Properties predicted by machine learning

When amorphous Sc45Ta34Lu21 oxide is calculated with ML-r2SCAN+rVV10 (remark: a learned potential made the glass), the mean cation coordination number is 6.03.

We ran ML-r2SCAN meta-GGA on Hf8Ni7AuN3 (hafnium nickel gold nitride) (No. 227) and found that its DOS-weighted average phonon frequency ω_av is 204 cm^-1.